Compound & Symmetry & Functional & Refractive index at 589 nm \\
\hline
monoclinic BaTi$_{2}$O$_{4}$ & P2/c, #13 & ML-r2SCAN+U shifted to the HSE06 gap & 2.3 \\